solid solution of arsenic in platinum at a temperature of 650 K | ML-r²SCAN | segregation free energy at grain boundaries (ΔF_seg): -0.70 eV
HfO2-K2O-Sc2O3 glass (molar ratio 83.7:11:5.2) | ML-r2SCAN+rVV10 (remark: a learned potential made the glass) | formation energy per atom: -3.59 eV per atom